Estimated by a model fitted to DFT

With ML-predicted r²SCAN+rVV10, we obtain for Fm-3m PbTe(100) on P-3m1 SrMg2As2(0001) a W_sep of 0.54 J/m^2. Calculations on a film of I4_1/a BaAu2O4(110) on P2_12_12_1 ZnO2H2(001) with ML-predicted r²SCAN+rVV10 yield a W_sep of 1.15 J/m^2. Calculations on a film of P6_3/mmc PtSb(10-11) on I4/mcm CsN3(101) with ML-predicted r²SCAN+rVV10 (remark: this method failed a lab check: work of separation) yield a W_sep of 0.57 J/m^2. Calculations on a film of I4/mmm MoSi2(101) on P3_121 Te(10-10) with ML-predicted r²SCAN+rVV10 (remark: this method failed a lab check: work of separation) yield a W_sep of 1.4 J/m^2. Calculations on a film of I-42m V3S(110) on Fd-3m LaRh2(111) with ML-predicted r²SCAN+rVV10 yield a W_sep of 2.34 J/m^2. With ML-predicted r²SCAN+rVV10, we obtain for a film of Pmmn RuB2(100) on Im-3m Nb(110) a W_sep of 5.01 J/m^2. Calculations on Pm-3m BaNbO3(100) on P4mm BaTiO3(100) with ML-predicted r²SCAN+rVV10 (remark: this method failed a lab check: work of separation) yield a W_sep of 3.06 J/m^2. With ML-predicted r²SCAN+rVV10, we obtain for a film of Pnnm NiSb2(101) on C2/m CuNbO3(110) (remark: this method failed a lab check: work of separation) a W_sep of 0.71 J/m^2. With ML-predicted r²SCAN+rVV10, we obtain for Pm-3m HoRh(100) on I4/m Ti5Se4(110) a W_sep of 2.35 J/m^2. With ML-predicted r²SCAN+rVV10, we obtain for Pm-3m ZrIr3(111) on P6422 TaSi2(0001) a W_sep of 5.31 J/m^2. Calculations on a film of Pm-3n Nb3Ge(111) on Pnma Pt3Ge2(001) with ML-predicted r²SCAN+rVV10 yield a W_sep of 3.51 J/m^2. With ML-predicted r²SCAN+rVV10, we obtain for a film of P4/mmm NbIr(101) on R-3m PtCoO2(0001) a W_sep of 6.71 J/m^2. With ML-predicted r²SCAN+rVV10, we obtain for a film of Pnma SrNbO3(100) on F-43m NbFeSb(110) (remark: this method failed a lab check: work of separation) a W_sep of 2.46 J/m^2. With ML-predicted r²SCAN+rVV10, we obtain for a film of P6/mmm TiB2(0001) on Fm-3m LaS(100) a W_sep of 2.67 J/m^2. Calculations on a film of Pm-3m Ca3SnO(110) on Fm-3m SnF3(110) with ML-predicted r²SCAN+rVV10 yield a W_sep of 2.21 J/m^2. Calculations on Fm-3m Al(111) on Pm-3m HoTl(100) with ML-predicted r²SCAN+rVV10 yield a W_sep of 2.25 J/m^2. Calculations on a film of Pnma SrY2O4(100) on P4/nmm BaHBr(001) with ML-predicted r²SCAN+rVV10 yield a W_sep of 0.3 J/m^2. Calculations on a film of Fm-3m Au(110) on Im-3m W(100) with ML-predicted r²SCAN+rVV10 yield a W_sep of 3.98 J/m^2. With ML-predicted r²SCAN+rVV10, we obtain for a film of I4/mmm WSi2(101) on Fd-3m LiGa(110) a W_sep of 1.97 J/m^2. Calculations on R-3m RbDyS2(10-14) on Pnma SnSe(100) with ML-predicted r²SCAN+rVV10 yield a W_sep of 0.6 J/m^2. With ML-predicted r²SCAN+rVV10, we obtain for a film of Pnma Sn2S3(001) on Immm Li2PdO2(001) a W_sep of 0.45 J/m^2. With ML-predicted r²SCAN+rVV10, we obtain for a film of Fm-3m Pb(100) on R-3c Fe2O3(0001) (remark: this method failed a lab check: work of separation) a W_sep of 1.19 J/m^2. With ML-predicted r²SCAN+rVV10, we obtain for a film of P-3m1 HfSe2(0001) on Pnma YCuS2(001) a W_sep of 0.31 J/m^2. With ML-predicted r²SCAN+rVV10, we obtain for a film of Fm-3m Co(110) on Fm-3m RbBr(110) (remark: this method failed a lab check: work of separation) a W_sep of 0.43 J/m^2. Calculations on a film of Fd-3m MgCu2(111) on Fm-3m Au(110) with ML-predicted r²SCAN+rVV10 yield a W_sep of 3.2 J/m^2. Calculations on a film of Pm-3m NbRh3(110) on F-43m ThNiSn(110) with ML-predicted r²SCAN+rVV10 (remark: this method failed a lab check: work of separation) yield a W_sep of 3.81 J/m^2. With ML-predicted r²SCAN+rVV10, we obtain for a film of P4/mbm Mo3B2(100) on Pbam Ti9Se2(010) a W_sep of 3.77 J/m^2. With ML-predicted r²SCAN+rVV10, we obtain for the Nb(110)/Mo5Si3(101) (W5Si3 type) interface (remark: this method has passed no lab check, and failed one on pairs that react) a W_sep of 4.46 J/m^2. Calculations on Pnma PtSi(011) on Cmc21 Mg2PN3(100) with ML-predicted r²SCAN+rVV10 (remark: this method failed a lab check: work of separation) yield a W_sep of 1.78 J/m^2. With ML-predicted r²SCAN+rVV10, we obtain for the Ir(111)/BaO(001) (rock salt type) interface (remark: this method failed a lab check: a work of adhesion's change between two substrates) a W_sep of 0.95 J/m^2. Calculations on P6/mmm ThNi2(10-10) on Pmmn CrSBr(001) with ML-predicted r²SCAN+rVV10 (remark: this method failed a lab check: work of separation) yield a W_sep of 0.66 J/m^2. Calculations on a film of Fm-3m ZrN(100) on P6/mmm YbSi2(11-21) with ML-predicted r²SCAN+rVV10 yield a W_sep of 1.69 J/m^2.